Properties predicted by machine learning.

| Formula | Space group | Theory | Ordinary refractive index at 589 nm |
|---|---|---|---|
| tetragonal Cs2KNbTe4 | I-42m | ML-r²SCAN+rVV10 shifted to the HSE06 gap | 2.95 |
| rhombohedral Nb2Fe3As2 | R3m | ML-r²SCAN shifted to the HSE06 gap | 6.22 |